Machine-learning estimates for real and hypothetical materials

orthorhombic MgLaCsS3 (space group #63); ML-r2SCAN+rVV10, without spin-orbit coupling, over all directions; electron effective mass 0.7 m_e